crystal; symmetry; theory; ionization potential [eV]
tetragonal Sr2PoTe(101) surface; I4_1, No. 80; ML-r2SCAN; 4.60